A fitted model's guesses for known or invented materials

## orthorhombic Ga5Mg8N10I [#74], hydrogen interstitial defect, in the growth that favours it most
ML-r2SCAN with HSE06 band edges results
remark: further charges may be stable
formation energy with the Fermi level at midgap: 0.2 eV

## orthorhombic CdCu2GeS4 [#31], chromium substitutional on copper, in the growth that favours it most
ML-r2SCAN with HSE06 band edges results
remark: further charges may be stable
formation energy with the Fermi level at midgap: 1.6 eV

## orthorhombic CaGeO3 [#62], lanthanum substitutional on calcium, in the growth that favours it most
ML-r2SCAN with HSE06 band edges results
remark: further charges may be stable
formation energy with the Fermi level at midgap: -0.9 eV

## cubic Na3Sb [#225], tellurium substitutional on antimony, in the growth that favours it most
ML-r2SCAN with HSE06 band edges results
remark: further charges may be stable
formation energy with the Fermi level at midgap: 0.0 eV